Estimates for ideal, clean interfaces

P6322 Ni3N(10-11) on R-3m Al4C3(0001) was studied in ML-estimated r2SCAN+rVV10 (remark: this method failed a lab check: work of separation), where its work of separation equals 3.02 J/m^2.
Within ML-estimated r2SCAN+rVV10, Cu (100) on a Ba2ZnO3 (001) substrate (remark: this method failed a lab check: work of separation) is found to have a work of separation of 1.12 J/m^2.
Within ML-estimated r2SCAN+rVV10, ScPd3 (111) on a LaRhO3 (110) substrate (remark: this method failed a lab check: work of separation) is found to have a work of separation of 2.98 J/m^2.
Within ML-estimated r2SCAN+rVV10, Fd-3m TiW(111) [bcc (111)] on Im-3m Mo(110) is found to have a work of separation of 4.81 J/m^2.